Estimates, from a fitted model

Table. ML-estimated thermal conductivity λ [W/(m K)].
BaNb4S8 1.87
Rb4TaF9 0.78
BAg$_{2}$SbS$_{4}$ 0.437
P21/c Cu0.94Mn0.06F2 3.28
Al$_{0.75}$B$_{0.25}$N 17.7
Ca$_{2}$MgSb$_{2}$ 1.50
Sr$_{3}$Ge$_{2}$Te$_{7}$ 0.61
CoSe$_{3}$ 3.33
KAgI2 0.409
EuZnBS$_{3}$F 1.71
MgSbPt 47.5
R-3c La0.1Ba0.9ZrO3 3.93
Nb$_{0.94}$Hf$_{0.06}$C$_{0.87}$ 34.7
BaBe$_{2}$P$_{2}$ 4.01
Na$_{0.98}$Rb$_{0.02}$Br 2.22
AsGePd3 11.1
Re$_{3}$W$_{4}$Cl 17.2
P63/mmc Mn0.53Zn0.47MgO2 5.6
NbCu$_{3}$Te$_{1.79}$O$_{2.21}$ 2.24
Ca$_{3}$Gd$_{4}$Ga$_{6}$Si$_{3}$O$_{24}$ 1.89
BaGd2MnO6 1.75
Ca$_{3.68}$Lu$_{0.32}$Bi$_{3}$ 0.81
VPPt 5.1
LiTl$_{3}$Te$_{2}$ 0.50
HoP$_{3.68}$V$_{0.32}$HO$_{12}$ 2.80
ZrSrTe3 0.68
TlHoS$_{2}$ 1.33
CeGaP2 4.07
Cd$_{2}$ClF 1.33
Ca$_{0.8}$Sr$_{0.2}$F$_{2}$ 4.26
SrHf$_{2}$Se$_{5}$ 1.17
SrMnIrO$_{6}$ 5.0